Estimated by a model fitted to DFT

crystal	theory	remark	work of separation W_sep [J/m2]
IrF3(01-12) covered by Ti5Se4(100)	estimated r²SCAN+rVV10	this method failed a lab check: work of separation	1.55
Cmcm CaTi2O4(010) on I41/amd LuVO4(110)	estimated r²SCAN+rVV10	this method failed a lab check: work of separation	1.74
Th3N4(0001) covered by BaS3(101)	estimated r²SCAN+rVV10	-	0.79
SiGe(110) covered by Ti8Se3(001)	estimated r²SCAN+rVV10	this method failed a lab check: work of separation	2.6
GaSb(110) covered by CuAlS2(110)	estimated r²SCAN+rVV10	-	0.45
tetragonal MoO2(001) covered by TaB2(10-12)	estimated r²SCAN+rVV10	-	2.8
Ni2B(211) covered by WN(10-10)	estimated r²SCAN+rVV10	-	2.15
NbSi2(10-11) covered by Ru(0001)	estimated r²SCAN+rVV10	-	4.64
VRh3(100) covered by HfTe3(001)	estimated r²SCAN+rVV10	-	2.23
ZnSb(010) covered by SrN6(011)	estimated r²SCAN+rVV10	-	0.3
P4/nmm BiOI(001) on I4/mcm Ba3TiS5(001)	estimated r²SCAN+rVV10	-	0.35
Ga(010) on Ti-ended Ti3SiC2(0001) (312 MAX structure)	estimated r²SCAN+rVV10	this method has passed no lab check, and failed one on pairs that react	3.68